A fitted model's guesses for real and hypothetical materials.

Compound, Symmetry, System, Functional, Result
tetragonal ZnAl2SiP4, I-42m, temperature: 300, ML-r²SCAN, direction-averaged phonon thermal conductivity of the isotopically pure crystal at 300 K from the Boltzmann transport equation with r2SCAN 36 W/m-K
triclinic Ga4GeTe6Pb, P1, evaluated at temperature T = 300 K, ML-r²SCAN, isotope-pure lattice thermal conductivity (LTC) 1.00 W/m-K
tetragonal Na2ZnSnO4, I-42m, evaluated at temperature T = 300 K, ML-r²SCAN, isotope-pure lattice thermal conductivity (LTC) 8.3 W/m-K
monoclinic Zn4MnSe5, Cm, -, ML-r²SCAN, direction-averaged phonon thermal conductivity of the isotopically pure crystal at 300 K from the Boltzmann transport equation with r2SCAN 12.6 W/m-K
monoclinic IrGeTe, P21/c, evaluated at temperature T = 300 K, ML-r²SCAN, isotope-pure lattice thermal conductivity (LTC) 20.6 W/m-K
orthorhombic NaGaCl2F2, Cmcm, evaluated at temperature T = 300 K, ML-r²SCAN, isotope-pure lattice thermal conductivity (LTC) 1.48 W/m-K
monoclinic Sr5P8, C2/m, -, ML-r²SCAN, direction-averaged phonon thermal conductivity of the isotopically pure crystal at 300 K from the Boltzmann transport equation with r2SCAN 2.81 W/m-K
trigonal Ba3SrTa2O9, P-3m1, temperature: 300, ML-r²SCAN, direction-averaged phonon thermal conductivity of the isotopically pure crystal at 300 K from the Boltzmann transport equation with r2SCAN 1.74 W/m-K
tetragonal LaAgOTe, P4/nmm, evaluated at temperature T = 300 K, ML-r²SCAN, isotope-pure lattice thermal conductivity (LTC) 1.50 W/m-K
orthorhombic YAl(BO3)2, Ibam, evaluated at temperature T = 300 K, ML-r²SCAN, isotope-pure lattice thermal conductivity (LTC) 6.9 W/m-K
rhombohedral Ni2CoSbO6, R3, evaluated at temperature T = 300 K, ML-r2SCAN+U, isotope-pure lattice thermal conductivity (LTC) 20.1 W/m-K
tetragonal MgSm2PtO5, P4/mbm, evaluated at temperature T = 300 K, ML-r²SCAN, isotope-pure lattice thermal conductivity (LTC) 4.7 W/m-K
orthorhombic CaSc2Se4, Pnma, evaluated at temperature T = 300 K, ML-r²SCAN, isotope-pure lattice thermal conductivity (LTC) 2.50 W/m-K
hexagonal Ga5I9Br6O45, P63, evaluated at temperature T = 300 K, ML-r²SCAN, isotope-pure lattice thermal conductivity (LTC) 1.18 W/m-K
monoclinic Li2Hf2O5, Cm, evaluated at temperature T = 300 K, ML-r²SCAN, isotope-pure lattice thermal conductivity (LTC) 6.0 W/m-K
tetragonal CaMgTi2O6, P42mc, evaluated at temperature T = 300 K, ML-r²SCAN, isotope-pure lattice thermal conductivity (LTC) 4.1 W/m-K